Machine-learning estimates for known or invented materials:

## rhombohedral AlRhO<sub>3</sub> [R-3]
ML-DFT (r2SCAN) results
m<sub>h</sub>: 4 mₑ

## monoclinic C<sub>9</sub>H<sub>13</sub>CsO<sub>3</sub> [P2<sub>1</sub>]
ML-r2SCAN+rVV10 results
m<sub>h</sub>: 11 mₑ